Surrogate-model predictions

4H-silicon carbide, V$_\text{C}$-mediated Ta$_\text{C}$ diffusion, q = -1
functional: surrogate hybrid DFT (HSE06)
migration barrier: 4.89 eV

bixbyite yttrium oxide, nitrogen–silver complex (N$_\text{i}$–Ag$_\text{Y}$)
functional: surrogate hybrid DFT (HSE06)
binding energy (positive if they attract) (between neutral defects): 3.33 eV

zincblende Si$_{0.5}$Ge$_{0.5}$, iron–boron complex (Fe$_\text{i}$–B$_\text{Si}$), ordered alloy
functional: estimated hybrid DFT (HSE06)
binding energy (positive if they attract) (Fermi level at mid-gap): 0.49 eV

zincblende gallium phosphide [F-43m, no. 216], vacancy–tin complex (VP–SnGa)
functional: estimated hybrid DFT (HSE06)
binding energy (positive if they attract) (between neutral defects): 2.38 eV

monoclinic ZrO2 [P21/c], Ni on Zr's site next to interstitial N
functional: ML-hybrid DFT (HSE06)
binding energy (positive if they attract) (Fermi level at mid-gap): 1.43 eV

cubic indium oxide, niobium–germanium complex (NbIn–GeIn)
functional: ML-predicted hybrid DFT (HSE06)
binding energy (positive if they attract) (Ge_In(+1) + Nb_In(+2) → Ge_In–Nb_In(+3)): -0.48 eV

zincite (zinc oxide), zirconium–tin complex (ZrZn–SnZn)
functional: surrogate hybrid DFT (HSE06)
binding energy (positive if they attract) (between neutral defects): 0 eV

rhombohedral lanthanum aluminate, interstitial barium diffusion, q = +2
functional: estimated hybrid DFT (HSE06)
migration barrier: 1.63 eV

alpha-quartz silica [P3$_{2}$21, no. 154], carbon–germanium complex (C$_\text{i}$–Ge$_\text{Si}$)
functional: ML-predicted hybrid DFT (HSE06)
binding energy (positive if they attract) (between neutral defects): 0.55 eV

zincblende indium phosphide [F-43m, no. 216], vacancy–oxygen complex (VP–OP)
functional: ML-hybrid DFT (HSE06)
binding energy (positive if they attract) (Fermi level at the conduction band's bottom): 0.63 eV

hafnon (hafnium silicate), niobium–manganese complex (NbSi–MnHf)
functional: ML-estimated hybrid DFT (HSE06)
remark: shallow levels aren't counted
transition level above valence band (-3/-4): 6.92 eV

2H-WS2 [P63/mmc], Sr on W's site next to interstitial C
functional: estimated hybrid DFT (HSE06)
remark: shallow levels aren't counted
transition level above valence band (0/-1): 1.33 eV

β-silicon nitride, magnesium–lutetium complex (MgSi–LuSi)
functional: ML-predicted hybrid DFT (HSE06)
binding energy (positive if they attract) (Fermi level at the valence band's top): 1.39 eV

m-hafnium oxide, vacancy–sodium complex (VHf–NaHf)
functional: ML-hybrid DFT (HSE06)
binding energy (positive if they attract) (between neutral defects): 1.56 eV

zincblende zinc telluride, V$_\text{Zn}$-mediated Nb$_\text{Zn}$ diffusion, q = -1
functional: ML-DFT (r2SCAN)
migration barrier: 1.54 eV

diamond (carbon), lithium–lithium complex (Li$_\text{i}$–Li$_\text{i}$)
functional: estimated hybrid DFT (HSE06)
binding energy (positive if they attract) (Li_i(0) + Li_i(+1) → Li_i–Li_i(+1)): 1.36 eV

α-tin monoxide [P4/nmm, no. 129], defect pair of a vanadium interstitial defect and a silicon atom occupying a tin lattice site
functional: surrogate hybrid DFT (HSE06)
remark: shallow levels aren't counted
transition level above valence band (+2/+1): 0.54 eV

zincblende boron arsenide, V$_\text{B}$-mediated Hf$_\text{B}$ diffusion, q = 0
functional: estimated DFT (r2SCAN)
migration barrier: 4 eV

hexagonal lanthanum oxide, lanthanum–gallium complex (La$_\text{i}$–Ga$_\text{O}$)
functional: ML-estimated hybrid DFT (HSE06)
binding energy (positive if they attract) (Ga_O(+1) + La_i(+3) → Ga_O–La_i(+4)): 0.28 eV

calcium fluoride [Fm-3m, no. 225], gallium–aluminum complex (GaCa–AlCa)
functional: ML-hybrid DFT (HSE06)
binding energy (positive if they attract) (Al_Ca(+1) + Ga_Ca(+1) → Al_Ca–Ga_Ca(+2)): 0.04 eV

fluorite ceria, lithium–arsenic complex (LiCe–AsO)
functional: surrogate hybrid DFT (HSE06)
binding energy (positive if they attract) (As_O(+5) + Li_Ce(-3) → As_O–Li_Ce(+2)): 4.62 eV

rutile tin dioxide, interstitial antimony diffusion, q = +1
functional: estimated DFT (r2SCAN)
migration barrier: 0.8 eV

sinoite (disilicon dinitride oxide), copper–boron complex (Cu$_\text{i}$–B$_\text{Si}$)
functional: ML-predicted hybrid DFT (HSE06)
remark: shallow levels aren't counted
transition level above valence band (0/-2): 5.54 eV

anatase titanium dioxide [I4$_{1}$/amd, no. 141], germanium–silver complex (GeTi–AgTi)
functional: surrogate hybrid DFT (HSE06)
binding energy (positive if they attract) (Ag_Ti(-3) + Ge_Ti(0) → Ag_Ti–Ge_Ti(-3)): 0.13 eV